Crystal & Symmetry & System & Method & Remark & Result \\
\hline
ZnSeO₄ & C2/c, no. 15 & (111̄) face, from the bulk band edges & ML-HSE06 & - & ionization energy 9.55 eV \\
glassy SiMgON (32 at.% Si, 6.1 at.% Mg, 45.1 at.% O and 16.7 at.% N) & - & - & an ML model of a learned potential & - & density 2.57 g/cm³ \\
Pm3̄m NdHg (100)/Pm3̄m PbTiO₃ (110) interface & - & - & ML-r2SCAN+rVV10 & this method failed a lab check & work of separation 3.15 J/m² \\
Ca₄La₃Mg₂Al₃O₁₈ & P2₁/c, no. 14 & - & ML-r2SCAN & - & shear modulus 70 GPa \\